Surrogate-model predictions

Task: estimate the ML-predicted HSE06 result for Cd_Al-Va_Al in α-Al2O3 (remark: shallow levels aren't counted).
Answer: charge-state transition level (1-/2-) referenced to the VBM 1.81 eV

Task: estimate the estimated HSE06 result for Al_Ga-Cl_i in monoclinic Ga2O3 (remark: shallow levels aren't counted).
Answer: charge-state transition level (1+/0) referenced to the VBM 2.77 eV

Task: estimate the ML-predicted HSE06 result for Ag_Zn-Va_O in zincite (ZnO).
Answer: pair binding energy for (Ag_Zn-Va_O)^{••} formed from Ag_Zn^{×} + Va_O^{••} (positive if bound) 0.74 eV

Q: What does ML-r2SCAN give for As migration by the vacancy mechanism in In2O3 (Ia-3) (bixbyite, on In's site, paired with a vacancy of In, charge -1)?
A: The migration barrier is 2.64 eV.

Q: What does ML-HSE06 give for Na_i-O_i in α-quartz SiO2 (P3221, no. 154) (remark: shallow levels aren't counted)?
A: The charge-state transition level (0/1-) referenced to the VBM is 3.26 eV.

Task: estimate the surrogate HSE06 result for C_i-Ni_i in diamond cubic Si (Fd-3m, no. 227).
Answer: pair binding energy for (C_i-Ni_i)′ formed from C_i′ + Ni_i^{×} (positive if bound) 0.92 eV

Q: What does ML-predicted HSE06 give for La_Zr-O_i in monoclinic HfZrO4 (Pc, no. 7) (ordered alloy)?
A: The pair binding energy for (La_Zr-O_i)^{•} formed from La_Zr′ + O_i^{••} (positive if bound) is 0.95 eV.

Task: estimate the ML-HSE06 result for Mg_Si-Sn_Si in zincblende SiC.
Answer: pair binding energy for Fermi level at the valence band maximum (positive if bound) -0.06 eV